ML-r2SCAN predicts that Be2Si2AsP3 in #167 (at 300 K) has an isotopically pure lattice thermal conductivity of 82 W/(m K).
ML-r2SCAN predicts that ZrNi9Mo2O17 in #14 has a mean lattice thermal conductivity with one isotope of each element at 300 K by the Boltzmann equation in r2SCAN of 5.6 W/(m K).
ML-r2SCAN+rVV10 predicts that BaSrMgP2 in #36 has a mean lattice thermal conductivity with one isotope of each element at 300 K by the Boltzmann equation in r2SCAN of 2.85 W/(m K).
ML-r2SCAN+rVV10 predicts that Zn5O4S in #160 has a mean lattice thermal conductivity with one isotope of each element at 300 K by the Boltzmann equation in r2SCAN of 27.0 W/(m K).
ML-r2SCAN predicts that Sc4Hf3O12 in #2 has a mean lattice thermal conductivity with one isotope of each element at 300 K by the Boltzmann equation in r2SCAN of 3.22 W/(m K).
ML-r2SCAN+rVV10 gives Er3SbH4Se8 in #156 (temperature: 300) a mean lattice thermal conductivity with one isotope of each element at 300 K by the Boltzmann equation in r2SCAN of 2.16 W/(m K).
ML-r2SCAN predicts that Ge3SiTe6 in R3 (temperature: 300) has a mean lattice thermal conductivity with one isotope of each element at 300 K by the Boltzmann equation in r2SCAN of 0.57 W/(m K).
ML-r2SCAN+rVV10 predicts that Li2ZnHfO4 in Pc has a mean lattice thermal conductivity with one isotope of each element at 300 K by the Boltzmann equation in r2SCAN of 9.5 W/(m K).
ML-r2SCAN gives BaCaMgP2 in #156 (temperature: 300) a mean lattice thermal conductivity with one isotope of each element at 300 K by the Boltzmann equation in r2SCAN of 3.4 W/(m K).
ML-r2SCAN+rVV10 predicts that Mo2SiSe4S2 in #164 (temperature: 300) has a mean lattice thermal conductivity with one isotope of each element at 300 K by the Boltzmann equation in r2SCAN of 38 W/(m K).
ML-r2SCAN predicts that ZnTa2O6 (zinc tantalate) in #44 (at 300 K) has an isotopically pure lattice thermal conductivity of 4.4 W/(m K).
ML-r2SCAN+rVV10 predicts that Ca5SnSe6 in C2/m (at 300 K) has an isotopically pure lattice thermal conductivity of 4.8 W/(m K).
ML-r2SCAN predicts that BaLiSi2As3P2 in #18 (at 300 K) has an isotopically pure lattice thermal conductivity of 1.79 W/(m K).
ML-r2SCAN+rVV10 predicts that Ba2TiSe4 in P21/m (at 300 K) has an isotopically pure lattice thermal conductivity of 0.78 W/(m K).
ML-r2SCAN+rVV10 predicts that Tl2In10Zn3Te19 in #5 has a mean lattice thermal conductivity with one isotope of each element at 300 K by the Boltzmann equation in r2SCAN of 0.34 W/(m K).
ML-r2SCAN+rVV10 gives HgZn2Se3 in #9 (at 300 K) an isotopically pure lattice thermal conductivity of 1.43 W/(m K).
ML-r2SCAN+rVV10 gives AgAlTeS in #1 (at 300 K) an isotopically pure lattice thermal conductivity of 0.91 W/(m K).
ML-r2SCAN gives SrNdTaCdO6 in #2 (at 300 K) an isotopically pure lattice thermal conductivity of 2.42 W/(m K).
ML-r2SCAN predicts that BeZn3S4 in #215 (temperature: 300) has a mean lattice thermal conductivity with one isotope of each element at 300 K by the Boltzmann equation in r2SCAN of 23.4 W/(m K).
ML-r2SCAN predicts that Cd3In3P3C2O15 in P213 (at 300 K) has an isotopically pure lattice thermal conductivity of 0.70 W/(m K).
ML-r2SCAN gives MgZn2CrN4 in Pmn21 (at 300 K) an isotopically pure lattice thermal conductivity of 25.7 W/(m K).
ML-r2SCAN gives NaCaI3 in #148 (temperature: 300) a mean lattice thermal conductivity with one isotope of each element at 300 K by the Boltzmann equation in r2SCAN of 0.66 W/(m K).
ML-r2SCAN predicts that K2CaCeO4 in P2/m (at 300 K) has an isotopically pure lattice thermal conductivity of 4.7 W/(m K).
ML-r2SCAN predicts that AlVO4 (aluminum orthovanadate) in #12 (temperature: 300) has a mean lattice thermal conductivity with one isotope of each element at 300 K by the Boltzmann equation in r2SCAN of 13.5 W/(m K).
ML-r2SCAN+rVV10 predicts that TeOs2O6F2 in P-3 (at 300 K) has an isotopically pure lattice thermal conductivity of 2.32 W/(m K).
ML-r2SCAN gives Ti2RuIr2Ge2 in #160 (temperature: 300) a mean lattice thermal conductivity with one isotope of each element at 300 K by the Boltzmann equation in r2SCAN of 13.5 W/(m K).
ML-r2SCAN gives CuBe2BS4 in #31 (at 300 K) an isotopically pure lattice thermal conductivity of 17.6 W/(m K).
ML-r2SCAN+rVV10 gives Al2TeSb in #160 (temperature: 300) a mean lattice thermal conductivity with one isotope of each element at 300 K by the Boltzmann equation in r2SCAN of 17.0 W/(m K).
ML-r2SCAN predicts that Cs2Cu2SnO4 in #15 has a mean lattice thermal conductivity with one isotope of each element at 300 K by the Boltzmann equation in r2SCAN of 0.91 W/(m K).
ML-r2SCAN predicts that Na5MoO5 in C2/m (at 300 K) has an isotopically pure lattice thermal conductivity of 3.7 W/(m K).
ML-r2SCAN predicts that Al12InGa4Sb17 in #111 (at 300 K) has an isotopically pure lattice thermal conductivity of 27.7 W/(m K).
ML-r2SCAN predicts that ZnB4O7 (zinc tetraborate) in #31 (at 300 K) has an isotopically pure lattice thermal conductivity of 17.6 W/(m K).